Neural-network predictions for known or invented materials (not first-principles results)

Formula; Method; Remark; Schottky barrier to the valence band [eV]
TaSe₃(101̄)/NiSi₃P₄(100) interface; ML-r²SCAN+rVV10 with HSE06 band edges; this method failed a lab check; 0.4
Fd-3m LaPt2(100) on Fm-3m SrO(100); ML-r²SCAN+rVV10 with HSE06 band edges; this method failed a lab check; 3.6
R-3m Sb(0001) on P-3m1 SrZn2P2(0001); ML-r²SCAN+rVV10 with HSE06 band edges; this method failed a lab check; 0.4
Pd(100)/Tl₂BeF₄(001) interface; ML-r²SCAN+rVV10 with HSE06 band edges; this method failed a lab check; 2.6
hexagonal Co(0001)/LiRhO₂(0001) interface; ML-r²SCAN+rVV10 with HSE06 band edges; this method failed a lab check; 1.1
ZrRu(110)/ScF₃(110) interface; ML-r²SCAN+rVV10 with HSE06 band edges; this method failed a lab check; 6.8
P63/mmc AlTi4N3(0001) on P4mm BaTiO3(110), fit 2; ML-r²SCAN+rVV10 with HSE06 band edges; this method failed a lab check; 3.3
TiSi₂(021) (Cmcm)/SrSnO₃(001) interface, lattice match 2; ML-r²SCAN+rVV10 with HSE06 band edges; this method failed a lab check; 3.7
Fm-3m TiN(100) on P63/mmc MoS2(0001); ML-r²SCAN+rVV10 with HSE06 band edges; this method failed a lab check; 1.1
P21212 Pd7Se4(100) on I-42d CuAlS2(110); ML-r²SCAN+rVV10 with HSE06 band edges; this method failed a lab check; 1.2
TiGe₂(001)/Sr₃P₄(100) interface, lattice match 3; ML-r²SCAN+rVV10 with HSE06 band edges; this method failed a lab check; 0.9
Ni₃Sn₄(001)/Bi₂O₂Se(103) interface; ML-r²SCAN+rVV10 with HSE06 band edges; this method failed a lab check; 1.4